ML estimates for known or invented materials (not first-principles results).

Crystal	Space group	Method	Result
hexagonal La2FeAs2	P63mc	ML-r²SCAN	imaginary part of the interband dielectric function at 0.75 eV 15
tetragonal NaGdMo2O8	I-4	ML-r2SCAN shifted to the HSE06 gap	refractive index perpendicular to the c axis at 589 nm 2.2